Estimates for ideal, clean interfaces

compound & theory & remark & ideal work of separation [J/m²] \\
\hline
P63/mmc LiNbO2(0001) on Pnma LaYO3(110) & ML-predicted r2SCAN+rVV10 & - & 1.36 \\
tetragonal BaMoO4(112) on a tetragonal Cu2ZnSnS4(001) substrate & ML-predicted r2SCAN+rVV10 & - & 0.74 \\
hexagonal Be(0001) on a tetragonal TaRu(111) substrate & ML-predicted r2SCAN+rVV10 & - & 5 \\
Rh(111)–B-ended ZrB2(0001) interface & ML-predicted r2SCAN+rVV10 & this method has passed no lab check, and failed one on pairs that react & 5.38 \\
cubic FeCo(110) on a cubic Cu3Au(100) substrate & ML-predicted r2SCAN+rVV10 & - & 3.62 \\
In(101)–WSi2(110) interface & ML-predicted r2SCAN+rVV10 & this method has passed no lab check, and failed one on pairs that react & 1.79 \\
Au(001)–Zr-ended SrZrO3(010) interface & ML-predicted r2SCAN+rVV10 & this method failed a lab check: a work of adhesion's change between two substrates & 1 \\
I41/amd MoB(001) on P42/mnm Ti2N(110) & ML-predicted r2SCAN+rVV10 & - & 4.47 \\